Crystal, Space group, Functional, Bulk modulus B0 [GPa]
BaSr3Pt4O12, Fmm2, ML-r2SCAN, 116